NiAs deposited on Ga₂AsP(110) | ML-r2SCAN | interface energy E_int: 0.93 J m⁻²
Ti₅Si₃ deposited on ZnO(0001) | ML-r2SCAN | interface energy E_int: -2.02 J m⁻²
Al deposited on AlAs(110) | ML-r2SCAN | interface energy E_int: 1.03 J m⁻²
TaSi₂ deposited on ZnO(000-1) | ML-r2SCAN | interface energy E_int: -0.06 J m⁻²